{"compound": "amorphous Zr₀.₆₈Ta₀.₂₆Si₀.₀₆O₂.₁₃", "method": "ML-r2SCAN+rVV10", "remark": "a learned potential made the glass", "density [g/cc]": 6.07}
{"compound": "amorphous Sn₀.₃Zn₀.₂₅Al₀.₂₄Ga₀.₂₁O₁.₅₂₅", "method": "ML-r2SCAN meta-GGA", "remark": "a learned potential made the glass", "static dielectric constant": 12.4}
{"compound": "CsK₂Sc(AsO₄)₂", "space_group": "P3̄m1, No. 164", "system": "absolute temperature 300 K", "method": "ML-r2SCAN meta-GGA", "isotopically pure κph [W m-1 K-1]": 1.38}
{"compound": "Sm(CH2SO3)3·H2O", "space_group": "P-1", "system": "(001) surface, from the bulk band edges", "method": "ML-r2SCAN+rVV10", "remark": "4f levels left out", "VBM depth below vacuum [eV]": 7.02}
{"compound": "manganese metal", "space_group": "I4̄3m, No. 217", "system": "Al at infinite dilution", "method": "ML-r2SCAN meta-GGA", "solution energy referenced to the solute's elemental chemical potential [eV]": -0.81}
{"compound": "(2 1̄ 0) Co₂Fe₁₃ surface", "space_group": "P1̄, No. 2", "method": "ML-r2SCAN meta-GGA", "work function [eV]": 4.80}
{"compound": "Ba₅Ru₁₉P₁₂", "space_group": "P6̄2m, No. 189", "method": "ML-r2SCAN meta-GGA", "E_f [eV/atom]": -0.70}
{"compound": "(0 0 1) PdZnNi surface", "space_group": "Amm2, No. 38", "method": "ML-RPBE", "energy of hydrogen adsorption with the revised Perdew–Burke–Ernzerhof (RPBE) functional [eV]": -0.20}
{"compound": "GaP₀.₆₂₅As₀.₃₇₅/germanium on GaP(001)", "method": "ML-HSE06+SOC", "remark": "this method failed a lab check", "ΔEv (GaAs₀.₃₇₅P₀.₆₂₅ relative to Ge) [eV]": -1.00}
{"compound": "V3B2 on AlP(001)", "method": "ML-r2SCAN with HSE06 band edges", "remark": "this method failed a lab check", "φBn [eV]": 0.64}
{"compound": "H₂BOF₃", "space_group": "I4̄2m, No. 121", "method": "ML-r2SCAN meta-GGA", "hole mass [mₑ]": 9.4}
{"compound": "Nb14Sn2Se24S7", "space_group": "P63/mmc", "method": "ML-r2SCAN+rVV10", "E_f [eV/atom]": -1.00}
{"compound": "Hf4AlC2", "space_group": "Cmcm", "system": "(130) surface", "method": "ML-DFT (PBEsol)", "work function [eV]": 3.98}
{"compound": "AuCu₃ deposited on silicon(110)", "method": "ML-r2SCAN with HSE06 band edges", "remark": "this method failed a lab check", "φBn [eV]": 0.60}
{"compound": "NaAg2CeBr6", "space_group": "R3", "method": "ML-r2SCAN+U", "predicted bandgap energy [eV]": 1.90}
{"compound": "LiRhAl₃", "space_group": "Cmcm, No. 63", "method": "ML-r2SCAN+rVV10, quasi-harmonic to first order", "mean linear thermal expansion coefficient at 300 K from r2SCAN [×10⁻⁶ K⁻¹]": 12.1}